Estimates, from a fitted model

Columns: ML-estimated band gap [electron volts]; ML-estimated elastic modulus [GPa]; ML-estimated enthalpy of formation [eV/atom]; ML-estimated melting temperature [kelvin]; ML-estimated thermal expansion coefficient α [10⁻⁶ K⁻¹]
GaSb0.95As0.05O4, 3.9, 261, -1.90, 1604, 5.3
MnZnIn4Se8 [F-43m], 1.5, 51, -0.71, 1233, 9.8
ScBr0.03Cl0.97O, 5.6, 69, -3.33, 1732, 12.1
Tl0.94Li0.06GaTe2, 1.0, 34.2, -0.43, 991, 15.6
Rb2.07Cs0.93TmV2O8, 3.5, 63, -2.75, 1526, 18.8
Cs2V0.97Nb0.03AgS4, 1.8, 20.2, -1.06, 1046, 24.2
Al2BeSe2Te2, 2.9, 66, -0.80, 1443, 8.6
Cd0.76Hg0.24Se, 0.9, 42.9, -0.60, 1341, 3.1
Gd2Sn2Te2O5, 1.3, 87, -2.29, 1595, 11.5
Ge6Te10In0.96Ga0.04, 0.76, 33.4, -0.17, 754, 14.7
Ir6Ge32S21, 1.3, 134, -0.45, 1210, 9.7
Al0.85Ga0.15As0.6Sb0.4, 1.6, 90, -0.43, 1391, 4.7
ZnAgAsS4, 2.1, 47.3, -0.36, 862, 11.0
Pr3Cl3SO6, 5.4, 83, -2.99, 1481, 18.0
Cs2Ag2GeS4, 3.0, 27.8, -0.83, 1048, 23.5
Ge2S2.92Se0.08, 2.4, 31.0, -0.40, 786, 15.9
RbK2ScI6, 2.8, 15.1, -1.59, 838, 33.3
Ba2NdCu2SbO8, 1.7, 165, -2.33, 1690, 13.0
NaInSe0.3S1.7, 2.8, 62, -1.06, 1183, 20.4
Mg0.4Zn0.6O, 4.2, 128, -2.32, 2126, 5.1
NiC2N1.2Bi0.8, 1.4, 56, 0.34, 941, 13.0
Zr0.4Ti0.6O2, 3.5, 230, -3.46, 2176, 7.1
InBi2S4F0.6Cl0.4, 1.5, 58, -0.71, 1090, 16.0
Hf0.4Ti0.6S2, 1.0, 65, -1.56, 1459, 14.6
BiOCl0.43Br0.57 [P4/nmm], 2.9, 65, -1.29, 908, 20.4
CaHo2Te4, 1.5, 52, -1.64, 1713, 11.5
Sn2.75Ge0.25N4, 1.8, 267, -0.01, 1572, 6.6
SmIn3S6, 1.1, 74, -1.15, 1338, 12.7
SrCrTlSe3, 1.0, 56, -1.13, 1231, 15.0
Hf0.99In0.01Ti2S6, 0.9, 65, -1.53, 1444, 15.0
YCd6Cu3Ru6O24, 0.54, 150, -1.36, 1444, 7.1
S4Se9, 2.1, 23.4, 0.00, 456, 31.0